ML-RPBE predicts that a (0001) slab of BrRh (R-3m) has an adsorption energy of OH by RPBE of 1.56 eV.
ML-r²SCAN+rVV10 gives a hexagonal Y5Ge3(10-10)/trigonal Ag2BaS2(10-11) stack (remark: this method failed a lab check) a work of separation of 1.73 J/m².
ML-r2SCAN predicts that Ca and Pd on each other's sites in CaPd4Al (P4/mmm) (charge: 0) has an energy to exchange two nearby atoms of 2.12 eV.
ML-r²SCAN+rVV10 with HSE06 band edges gives hexagonal MoC(10-10) deposited on cubic Li3Sb(100) (remark: this method failed a lab check) an electron barrier of 0.70 eV.
ML-r²SCAN+rVV10 with HSE06 band edges predicts that orthorhombic Ca3SiO(100)/cubic Si(100), lattice match 4 has a valence offset (film less substrate) of 0.64 eV.
ML-r²SCAN+rVV10 predicts that BiFeGa14Te24 (Cm) has a shear modulus of 15.1 GPa.
ML-r²SCAN, quasi-harmonic to first order predicts that Ge4PtSi15 (P4/mmm) has a mean linear thermal expansion at 300 K by r2SCAN of 5.8 10⁻⁶/K.
ML-r2SCAN gives a (110) slab of AsSY2 (P4/mmm) a work function of 2.66 eV.
ML-r2SCAN predicts that Nb3SiZr2 (P6_3/mmc) has an estimated band gap of 0.00 eV.
ML-r²SCAN+rVV10 with HSE06 band edges gives monoclinic Ta2O5(100)/orthorhombic ScAlN2(100) [wurtzite (11-20)] a valence offset (film less substrate) of -1.59 eV.
ML-r²SCAN+rVV10 with HSE06 band edges gives 1L GaTe/Ru(10-11) (remark: this method failed a lab check) an electron barrier of 0.79 eV.
ML-r²SCAN+rVV10 with HSE06 band edges gives orthorhombic NiGe(001) deposited on fluorite CaF2(110) (remark: this method failed a lab check) an electron barrier of 3.56 eV.